Surrogate-model predictions

According to surrogate r2SCAN+rVV10, hexagonal cobalt(10-10) grown on rhombohedral bismuth selenide (0001) (remark: this method failed a lab check: work of separation) has a work of separation W_sep of 1.45 J m-2.
According to surrogate r2SCAN+rVV10, cubic MgPd(110) grown on hexagonal Nb5N6(10-10) has a work of separation W_sep of 2.69 J m-2.
At the surrogate r2SCAN+rVV10 level, sodium(110)/niobium disilicide (11−21) (C40 type) (remark: this method has passed no lab check, and failed one on pairs that react) shows a work of separation W_sep of 1.31 J m-2.
At the surrogate r2SCAN+rVV10 level, cubic Ni3Ge(100) grown on cubic vanadium(110) shows a work of separation W_sep of 6.18 J m-2.
According to surrogate r2SCAN+rVV10, P4/mmm TiAl(101) on I4/mmm RbAgO(110) (remark: this method failed a lab check: work of separation) has a work of separation W_sep of 1.29 J m-2.
According to surrogate r2SCAN+rVV10, hexagonal yttrium disilicide (10-10) grown on cubic carbon(100) (remark: this method failed a lab check: work of separation) has a work of separation W_sep of 3.55 J m-2.
At the surrogate r2SCAN+rVV10 level, tetragonal Nb5Se4(110) grown on hexagonal ruthenium(10-10) shows a work of separation W_sep of 2.76 J m-2.
At the surrogate r2SCAN+rVV10 level, Pm-3m LaAlO3(110) on R-3m SnSb2Te4(0001) shows a work of separation W_sep of 0.36 J m-2.
According to surrogate r2SCAN+rVV10, P4/mmm TiAl(001) on P4/mmm K2PtCl4(001) (remark: this method failed a lab check: work of separation) has a work of separation W_sep of 0.21 J m-2.
According to surrogate r2SCAN+rVV10, trigonal Ag2BaS2(10-11) grown on hexagonal lanthanum bromide (10-10) has a work of separation W_sep of 0.32 J m-2.
At the surrogate r2SCAN+rVV10 level, rhombohedral Pt2Te3(0001) grown on monoclinic Nb6C5(110) shows a work of separation W_sep of 1.7 J m-2.
At the surrogate r2SCAN+rVV10 level, tetragonal molybdenum disilicide (101) grown on trigonal Ti6O(0001) shows a work of separation W_sep of 4.41 J m-2.
According to surrogate r2SCAN+rVV10, tantalum nitride (10-10) (P-62m) grown on orthorhombic YGe(010) has a work of separation W_sep of 3.33 J m-2.
According to surrogate r2SCAN+rVV10, Pm-3m TbMg(100) on P63/mmc Tb(10-10) has a work of separation W_sep of 2.25 J m-2.
At the surrogate r2SCAN+rVV10 level, hexagonal NbAu2(11-20) grown on rhombohedral magnesium cyanamide (01-12) (remark: this method failed a lab check: work of separation) shows a work of separation W_sep of 0.88 J m-2.
At the surrogate r2SCAN+rVV10 level, Cmmm Nb5B6(010) on F-43m CdTe(111)B (remark: this method failed a lab check: work of separation) shows a work of separation W_sep of 2.39 J m-2.
At the surrogate r2SCAN+rVV10 level, orthorhombic palladium monosilicide (101) grown on tungsten(110) (Im-3m) shows a work of separation W_sep of 4.1 J m-2.
According to surrogate r2SCAN+rVV10, cubic Nb3Pt(100) grown on rhombohedral calcium cyanamide (01-12) (remark: this method failed a lab check: work of separation) has a work of separation W_sep of 1.28 J m-2.
According to surrogate r2SCAN+rVV10, hexagonal ruthenium(10-11) grown on orthorhombic SrSn(010) has a work of separation W_sep of 2.04 J m-2.
According to surrogate r2SCAN+rVV10, platinum(001)/Ta-terminated Ta2AlC(0001) (211 MAX type) (remark: this method has passed no lab check, and failed one on pairs that react) has a work of separation W_sep of 6.72 J m-2.
At the surrogate r2SCAN+rVV10 level, trigonal lead metaantimonate (11-20) grown on silicon carbide (111)A (F-43m) shows a work of separation W_sep of 3.87 J m-2.
At the surrogate r2SCAN+rVV10 level, Ag(001) on YTaO4(010) (M′-fergusonite structure) (remark: this method failed a lab check: a work of adhesion's change between two substrates) shows a work of separation W_sep of 0.63 J m-2.
At the surrogate r2SCAN+rVV10 level, hexagonal cadmium(10-10) grown on cubic platinum(100) shows a work of separation W_sep of 3.63 J m-2.
At the surrogate r2SCAN+rVV10 level, tungsten(100) (Im-3m) grown on trigonal platinum diselenide (0001) shows a work of separation W_sep of 2.56 J m-2.